Estimated by a model fitted to DFT

surrogate r²SCAN+rVV10 run on P63/mmc MnSb(10-10) on P4/mbm V3B2(110) finished: W_sep = 3.27 J m-2
surrogate r²SCAN+rVV10 run on Ru(0001) deposited on Ir3Si(110) finished: W_sep = 5.5 J m-2
surrogate r²SCAN+rVV10 run on MgSiAs2(001) deposited on PbClF(001) finished: W_sep = 0.49 J m-2
surrogate r²SCAN+rVV10 run on Rh(111) deposited on InS(010) (remark: this method failed a lab check: work of separation) finished: W_sep = 2.56 J m-2